Approximate values from a learned model for possibly hypothetical materials (not calculations)

crystalline AuRe–a-HfO2 interface, with 2 O/nm² at the interface
functional: ML-DFT-r2SCAN
remark: a learned potential made the glass
unrelaxed work of separation: 1.92 J/m²

W3Al–a-HfO2 interface
functional: ML-DFT-r2SCAN
remark: a learned potential made the glass
unrelaxed work of separation: 2.55 J/m²

crystalline Ni3W–a-Al2O3 interface
functional: ML-DFT-r2SCAN
remark: a learned potential made the glass
unrelaxed work of separation: 2.03 J/m²

RuZn–a-HfSiO4 interface
functional: ML-DFT-r2SCAN
remark: a learned potential made the glass
unrelaxed work of separation: 0.66 J/m²

crystalline TaAlN2–a-HfO2 interface, with 2 O/nm² at the interface
functional: ML-DFT-r2SCAN
remark: a learned potential made the glass
unrelaxed work of separation: 3.36 J/m²

largely disordered IrRe–a-HfO2 interface
functional: ML-DFT-r2SCAN
remark: a learned potential made the glass
unrelaxed work of separation: 2.30 J/m²

InOs–a-ZrO2 interface, with 4.5 O/nm² at the interface
functional: ML-DFT-r2SCAN
remark: a learned potential made the glass
unrelaxed work of separation: 2.10 J/m²

MnTc on amorphous HfO2
functional: ML-DFT-r2SCAN
remark: a learned potential made the glass
unrelaxed work of separation: 2.69 J/m²

Pt3Mg–a-SiO2 interface
functional: ML-DFT-r2SCAN
remark: a learned potential made the glass
unrelaxed work of separation: 1.05 J/m²

CoNb–a-HfO2 interface
functional: ML-DFT-r2SCAN
remark: a learned potential made the glass
unrelaxed work of separation: 2.90 J/m²

Cd3Ti–a-Al2O3 interface
functional: ML-DFT-r2SCAN
remark: a learned potential made the glass
unrelaxed work of separation: 0.98 J/m²

CoIr–a-HfO2 interface, with 2 O/nm² at the interface
functional: ML-DFT-r2SCAN
remark: a learned potential made the glass
unrelaxed work of separation: 2.18 J/m²

Au3Mo–a-Al2O3 interface
functional: ML-DFT-r2SCAN
remark: a learned potential made the glass
unrelaxed work of separation: 0.70 J/m²

crystalline NiMoN2 on amorphous Al2O3
functional: ML-DFT-r2SCAN
remark: a learned potential made the glass
unrelaxed work of separation: 1.40 J/m²

crystalline HfAlN2 on amorphous ZrO2
functional: ML-DFT-r2SCAN
remark: a learned potential made the glass
unrelaxed work of separation: 3.55 J/m²

crystalline Nb3TaN4–a-Al2O3 interface
functional: ML-DFT-r2SCAN
remark: a learned potential made the glass
unrelaxed work of separation: 0.96 J/m²